Estimates from a network trained on simulations for possibly hypothetical materials (not first-principles results):

We ran ML-r2SCAN meta-GGA on the Cu_Ca + Ca_Cu antisite pair in tetragonal CaCu2O4 (I4_1/a, tetragonal) (charge: 0) and found that its ΔE for site exchange of a nearby atom pair is 4.16 eV.
We ran ML-r2SCAN meta-GGA on monoclinic Sr2Y2Se5 (P2_1/m, monoclinic) (temperature: 300) and found that its direction-averaged phonon thermal conductivity of the isotopically pure crystal at room temperature from the Boltzmann transport equation with r2SCAN is 2.71 W m⁻¹ K⁻¹.
When the ZrSiSe–SnSe2 monolayer interface is calculated with ML-r2SCAN+rVV10 with HSE06 band edges (remark: this method failed a lab check), the n-type SBH is 0.21 eV.
We ran an ML model of the study of a defect (r2SCAN, against HSE06's band edges) on N-site C in monoclinic LiZnGe3N5 (P2_1, monoclinic) (remark: further charges may be stable) and found that its defect formation energy E_f (E_F at midgap, most favorable chemical potentials) is 2.28 eV.
When a rhombohedral InF3(01-12)/orthorhombic La2TiO5(001) stack is calculated with ML-r2SCAN+rVV10 with HSE06 band edges, the hole barrier from InF3 into La2TiO5 is -3.36 eV.
When CsLiO (I41/acd) is calculated with ML-HSE06 hybrid DFT, the estimated bandgap is 3.50 eV.
When rhombohedral Cs3CeNp3S8 (R-3m, rhombohedral) is calculated with ML-r2SCAN+rVV10, the estimated bandgap is 0.00 eV.
We ran ML-r2SCAN+rVV10 on orthorhombic CoC4N2H4Cl2 (Cmmm, orthorhombic) and found that its effective mass of holes is 6.0 m_e.